Estimates, from a fitted model

# ML-estimated band gap [eV]; ML-estimated rigidity modulus [GPa]; ML-estimated high-frequency dielectric constant
Lu0.3Pr0.7VO4 | 3.4, 45.1, 3.97
ZrTlAgSe3 | 0.9, 18.6, 9.9
NaMn₂F₇ (space group P2/m) | 3.1, 20.4, 2.24
La0.1MgSc1.9S4 | 2.9, 27.6, 5.6
(NH₄)₂CuBr₄ | 2.2, 7.5, 3.29
GeSi4N4 | 3.2, 99, 5.5
K0.97Cs0.03I (space group Fm-3m) | 6.0, 5.8, 2.64
Ti₀.₉₂Ba₀.₀₈O₂ (space group I4₁/amd) | 3.2, 67, 5.5
RbIBrCl | 2.4, 5.0, 3.44
Nd5O10Te1.97Se0.03Cl3 (space group C2/m) | 3.9, 31.3, 3.84
Fe₃BP₃S₁₃ | 2.1, 17.3, 5.9
AgCu₂NbSe₄ | 2.1, 18.4, 6.1
HgI₀.₉₉Br₀.₀₁ | 2.3, 6.8, 6.3
Rb₂InHI₆ | 2.0, 4.87, 3.75
BaCuAsS3 | 2.1, 19.8, 6.1
BaMg₁.₇Cd₀.₃Bi₂ | 0.11, 20.9, 13.6
CaMgSeS | 4.0, 38.2, 5.1
CsLaCdS₃ | 3.3, 14.5, 4.60
K₃FeCuH₃S₅ | 1.9, 12.9, 4.06
Sr₃Si₂B₆O₁₆ | 7.5, 62, 2.75
olivine-type LiNiAsO₄ | 4.3, 55, 3.23
SnSe₀.₄₆₉S₀.₂₀₁O₀.₃I₀.₀₃ | 1.1, 16.7, 11.7
EuCeTe₃ | 0.8, 20.0, 10.6
Ba₇Nb₄Mo₃Sn₂O₂₈ | 2.9, 43.4, 4.18
LiLu₂CdN₃ | 1.9, 79, 6.7
AsSe₂TlYb₂ | 0.9, 24.0, 10.0
Cd₀.₂Ga₀.₈Sb₀.₃₃Te₀.₆₇ | 1.0, 20.6, 10.9
Sr₂Nb₈TeO₂₄ | 3.2, 51, 5.1
K₂NaLuBr₆ | 5.5, 8.6, 2.85
Mo2OS3 | 1.9, 44.2, 11.0
Ca₀.₁₅Pr₂Mn₁.₈₅Te₂O₃ | 1.4, 36.8, 7.0
Dy₄Te₂.₅Se₀.₅S₄ | 1.5, 26.4, 7.8